Estimated by a model fitted to DFT

{"compound": "3C-SiC", "space_group": "F-43m", "system": "S_C substitution next to an oxygen atom at an interstitial site", "method": "ML-estimated HSE06", "remark": "shallow levels aren't counted", "+2/0 thermodynamic level below the CBM [eV]": 0.12}